We used a machine-learned model to estimate what the named method would give for every value below; these are not calculations or measurements. Some random noise has been added.

With ML-predicted r2SCAN, the interface segregation energy (referenced to the dopant inside the semiconductor, negative if the best interface site attracts it) for a single O interstitial sitting between the AuZn (relaxed from COD 1510322) film and the Ge(001) surface (remark: an idealized interface) is about -1.2 eV.
The ML-predicted r2SCAN result for the interfacial segregation energy (energy at the preferred interface site, taking the semiconductor interior as zero) of substitutional Zn on the Si site at the boundary between Si(001) and a film of RhSb (remark: an idealized interface) is -2.00 eV.
The segregation energy (minimum dopant energy over interface sites minus its energy within the semiconductor) obtained with ML-predicted r2SCAN for the RhGe (MnP type)/Si(001) interface with Be on the Si sublattice (remark: an idealized interface) is -1.6 eV.
Method: ML-predicted r2SCAN; property: segregation energy per atom (most stable interface position minus a position inside the semiconductor); structure: one Bi atom in place of a host Si atom at the ErSb/Si(110) interface (remark: an idealized interface); value: about -2.1 eV.
For the LaRh3 (relaxed from COD 1539391)/Si(111) interface with an extra vanadium atom between lattice sites (remark: an idealized interface), the dopant segregation energy (best interface site relative to the semiconductor interior, negative if the interface is preferred) at the ML-predicted r2SCAN level of theory is -2.6 eV.
When B at an interstitial site sitting between the TaB2 film and the SiGe(110) surface (remark: an idealized interface) is treated with ML-predicted r2SCAN, the segregation energy (minimum dopant energy over interface sites minus its energy within the semiconductor) is -3.0 eV.
